Within ML-r2SCAN, Sc2V3Pt18Rh in P2/m, No. 10 is found to have a lowest free-carrier plasma energy of 2.28 eV.
ordered Sr0.2Ca0.8Sn3 in P4/mmm, No. 123 was studied in ML-r2SCAN, where its lowest free-carrier plasma energy equals 4.41 eV.
Y6P3TeSe2 in C2/m, No. 12 was studied in ML-r²SCAN+rVV10, where its lowest free-carrier plasma energy equals 3.06 eV.
Within ML-r2SCAN, Ni6Ag5S in Immm, No. 71 is found to have a lowest free-carrier plasma energy of 2.77 eV.
Within ML-r²SCAN+rVV10, As10Mn3 in R-3m, No. 166 is found to have a lowest free-carrier plasma energy of 2.08 eV.
Within ML-r2SCAN, Ta3Mo2Au in P4/mmm, No. 123 is found to have a lowest free-carrier plasma energy of 4.20 eV.
La4SnAsS2 in P2/m, No. 10 was studied in ML-r²SCAN+rVV10, where its lowest free-carrier plasma energy equals 2.96 eV.
Within ML-r2SCAN, Hf6BiTe in P4/mmm, No. 123 is found to have a lowest free-carrier plasma energy of 3.16 eV.
Within ML-r2SCAN, Sb2Al in C2/m, No. 12 is found to have a lowest free-carrier plasma energy of 1.14 eV.
TiNb2Si3Se3 in P312, No. 149 was studied in ML-r²SCAN+rVV10, where its lowest free-carrier plasma energy equals 0.82 eV.
Within ML-r2SCAN, Al6Mn5Tc in P2/m, No. 10 is found to have a lowest free-carrier plasma energy of 2.07 eV.
U3Ni4Si4 in Cmcm, No. 63 was studied in ML-r2SCAN, where its lowest free-carrier plasma energy equals 1.20 eV.
Sc5ZnIn2 in I4/mmm, No. 139 was studied in ML-r2SCAN, where its lowest free-carrier plasma energy equals 1.95 eV.
Within ML-r²SCAN+rVV10, Cs2HgF in C2/m, No. 12 is found to have a lowest free-carrier plasma energy of 0.45 eV.
LaCu6In6 in Immm, No. 71 was studied in ML-r2SCAN, where its lowest free-carrier plasma energy equals 4.69 eV.
Within ML-r2SCAN, P6Ir11Co5 in Pmm2, No. 25 is found to have a lowest free-carrier plasma energy of 1.41 eV.